ML estimates for possibly hypothetical materials (not first-principles results):

Formula & Space group & Case & Theory & Remark & Result \\
\hline
film of NiSi$_2$ on AlGaN$_2$ (0001) & - & - & ML-r²SCAN with HSE06 band edges & this method failed a lab check & electron barrier 1.4 eV \\
Fe64P31GaC32 & P-6m2 & - & ML-r²SCAN & - & energy of formation 0.0 eV/atom \\
TiSi2N4 & R-3 & Ti and Si on each other's sites, charge: 0 & ML-r²SCAN & - & energy to exchange two nearby atoms 0.8 eV \\
Pt(001) on MoB(112) (α-MoB structure) & - & - & ML-r²SCAN+rVV10 & this method failed a lab check & work of separation 4.7 J/m² \\
interface between crystalline W$_3$Pt and Al$_2$O$_3$, with 2 interfacial O atoms per nm² & - & - & ML-r²SCAN & a learned potential made the glass & unrelaxed work of separation 2.3 J/m² \\
Cu5V2O10 & P21/c & - & ML-r²SCAN & - & shear modulus 37 GPa \\
(112) MgFeRh$_4$Al$_2$ surface & P4/mmm, #123 & - & ML-r²SCAN & - & surface energy 2.2 J/m2 \\
Fe-B-Cr-Ti amorphous alloy (12 at.% B, 6 at.% Cr and 4 at.% Ti, balance Fe) & - & - & ML-r²SCAN & a learned potential made the glass & density 7.3 g/cm³ \\
(110) Y$_2$Fe$_3$B$_6$ surface & Cmmm, #65 & - & ML-PBEsol & - & surface energy 2.6 J/m2 \\
CuMnPtO$_6$ & P$\bar{3}$1c, #163 & - & ML-r²SCAN & - & shear modulus 72 GPa \\
MgZnSe2 & I-42d & Al on Zn's site & ML-r²SCAN+rVV10 with HSE06 band edges & further charges may be stable & transition level above valence band (+1/0) 3.0 eV \\
Ba$_4$Fe$_4$O$_{11}$ & P1, #1 & - & ML-r²SCAN+U & without LO-TO splitting & top optical phonon 669 cm-1 \\